Predictions of a model fitted to DFT (not first-principles results):

Task: estimate the ML-DFT (r2SCAN) result for triclinic Mg3ZnGaC2S [P1].
Answer: bulk resistivity × electron mean free path 37.2 ×10⁻¹⁶ Ω m²

Q: What does ML-DFT (r2SCAN) give for trigonal LaAgMo2O8 [P-3m1]?
A: The largest phonon band gap is 371 1/cm.

Q: What does ML-r2SCAN with spin–orbit coupling give for Cs3InGe2Se5S3 [P1]?
A: The magnitude of the conduction-band spin splitting is 2.5 meV.

Q: What does ML-DFT (r2SCAN) give for tetragonal Pd14ScTe [P4/mmm]?
A: The intensity reflection coefficient at 650 nm is 64.1 %.